crystal  space group  theory  energy separation between the two highest valence bands [eV]
Si7H7Sb3O6  P-1  ML-r2SCAN+rVV10  0.156
C22H16F6N4O8S2Ac  P-1  ML-r2SCAN+rVV10  0.116
cadmium hydroxyfluoride (Cd(OH)F)  P2$_1$2$_1$2$_1$  ML-r2SCAN+rVV10  0.015
Tl2HgSiS4  I-42m  ML-r2SCAN+rVV10  0.600
Se26Cl28F6O4S2  P-1  ML-r2SCAN+rVV10  0.074
Lu$_6$MoO$_{12}$  R$\bar{3}$  ML-r2SCAN meta-GGA  0.004
CsSmSiS$_4$  P2$_1$2$_1$2$_1$  ML-r2SCAN+rVV10  0.000
B$_7$H$_8$N$_2$S  P2$_1$/c  ML-r2SCAN+rVV10  0.000
LuCuTeS  P3m1  ML-r2SCAN meta-GGA  0.001
Ba$_6$Zn$_3$Cl$_2$O$_6$F$_4$  P1  ML-r2SCAN meta-GGA  0.030
B$_4$CF$_8$  I$\bar{4}$  ML-r2SCAN meta-GGA  0.006
Cd2TiSe4  Fddd  ML-r2SCAN meta-GGA  0.016
Li$_2$ZnO$_2$  Ibam  ML-r2SCAN meta-GGA  0.060
KAgTiS$_3$  P2$_1$/m  ML-r2SCAN meta-GGA  0.337
K$_2$PdY$_2$Se$_6$  C2/m  ML-r2SCAN meta-GGA  0.015
Fr$_3$Y$_2$I$_9$  P6$_3$/mmc  ML-r2SCAN+rVV10  0.009
Cs$_4$BeH$_6$  Cm  ML-r2SCAN+rVV10  0.105
SrTaF7  P21/m  ML-r2SCAN meta-GGA  0.003
Li$_4$OsH$_6$  R$\bar{3}$c  ML-r2SCAN meta-GGA  0.002
Ag3GeCl7  Pc  ML-r2SCAN meta-GGA  0.007
LiCaInO$_3$  Imm2  ML-r2SCAN meta-GGA  0.090
K$_7$Co$_2$Sn$_{10}$Sb$_7$Te$_{24}$  P2$_1$  ML-r2SCAN+rVV10  0.032
BaCuPS$_4$  I$\bar{4}$  ML-r2SCAN+rVV10  0.419
Ge(SeO$_4$)$_2$  P$\bar{3}$  ML-r2SCAN meta-GGA  0.001
C14H9YN2O10  P-1  ML-r2SCAN+rVV10  0.030
Ag$_3$TiF$_7$  Cm  ML-r2SCAN meta-GGA  0.034
FrNa$_2$GaS$_3$  Pmmn  ML-r2SCAN+rVV10  0.003
Si$_7$H$_4$CdN$_4$O$_3$  P2$_1$/c  ML-r2SCAN+rVV10  0.015
GaScO$_2$S  P2$_1$/m  ML-r2SCAN meta-GGA  0.227
Li$_5$Ac$_2$H$_8$N$_5$  Fddd  ML-r2SCAN meta-GGA  0.015
Ag2Bi4S5O6  P2/m  ML-r2SCAN+rVV10  0.098
NaBiV$_4$O$_{12}$  P2$_1$/c  ML-r2SCAN meta-GGA  0.006